K1 Li2 O9 P3 [#15] by ML-HSE => estimated energy band gap 7.51 eV
silver metaborate (AgBO2) [#119] by ML-GW (G₀W₀@r²SCAN) => estimated energy band gap 3.05 eV
SrTh2(CN2)2N2 [R-3m] by ML-HSE => estimated energy band gap 3.28 eV
LaYSnTe7 [Amm2] by ML-HSE => estimated energy band gap 0.00 eV
Br2 Ca2 O2 [#164] by ML-HSE => estimated energy band gap 4.15 eV
RbLiSeO4 [P1] by ML-HSE => estimated energy band gap 6.09 eV
SrYIn2FeO7 [Cmm2] by ML-HSE => estimated energy band gap 3.44 eV
C16H8F3PS3 [#2] by ML-HSE => estimated energy band gap 2.72 eV